Wherever a method is named below, the value is a machine-learned estimate of what it would give, not a calculation or measurement. Some random noise has been added.

Note on the Mn_i defect placed at the TiN-on-Si(001) interface (remark: an idealized interface): interfacial segregation energy (energy at the preferred interface site, taking the semiconductor interior as zero) with surrogate r2SCAN is about -2.19 eV.
The entry for the phosphorus-nitrogen pair (P_Se–N_Se) in 2H-WSe2 records the surrogate HSE06 binding energy E_b (neutral defects, energy released on pairing) as 0.81 eV.
Entry for Ag(111) bonded to ζ-Fe2N-structured W2C(101) with 10.6 atoms/nm² of Cl in between (remark: this method has passed no lab check, and failed one on pairs that react): surrogate r2SCAN+rVV10 work of separation after relaxation = 0.6 J m-2.
For the vacancy-dopant cluster SeP3V in germanium (remark: all defects neutral), the cumulative binding energy at the surrogate HSE06 level of theory is 7.1 eV.
In the surrogate r2SCAN description of the O_i defect at the boundary between Si(001) and a film of Zr3In (remark: an idealized interface), the solute segregation energy (energy with the dopant at its preferred interface site less that with it in the semiconductor) is about -0.9 eV.
In the case of Fe on Ge's site next to interstitial Zn in diamond-cubic Ge (Fd-3m), the association energy (neutral pair from neutral constituents, > 0 is attractive) from surrogate HSE06 is 1.8 eV.
Evaluating the work of adhesion (energy per area to part the interface into relaxed surfaces, leaving the impurity where the energy is lower) for lithiophosphate-structured Li3PO4(110) covered first with C at a dose of 1.1e15 cm^-2 and then with Sn(100) (remark: not checked against measurements) with surrogate r2SCAN gives 0.1 J m-2.
What does surrogate HSE06 give for the binding energy (positive if they attract) (between neutral defects) of Sb on Al's site next to interstitial Au in zinc-blende AlAs (F-43m)? 1.45 eV.
Here the interfacial work of separation (both surfaces relaxed, impurity retained by the one that binds it more strongly) for the Cr(110)/N-terminated antiperovskite-structured Ti3AlN(001) interface after the addition of 9.9e14 Cl atoms per square centimetre (remark: not checked against measurements) is given by surrogate r2SCAN as 0.74 J m-2.
Question: For the Zr interstitial at the interface between a-La0.6Al0.4O1.5 and Ge(001) (remark: an idealized interface; a learned potential made the glass), what is the segregation energy (negative when the best interface site is more stable than a site inside the semiconductor) in surrogate r2SCAN? Answer: -6.7 eV.
For a system consisting of an interstitial vanadium atom sitting between the Ta2AlC (MAX phase) film and the Si(111) surface (remark: an idealized interface), the surrogate r2SCAN interfacial segregation energy (energy at the preferred interface site, taking the semiconductor interior as zero) is about -2.0 eV.
Our surrogate r2SCAN estimate of the dopant segregation energy (positive if the dopant prefers the semiconductor interior to every interface site) for substitutional N on the Si site at the ScRh3/SiGe(001) interface (remark: an idealized interface) is -2.1 eV.
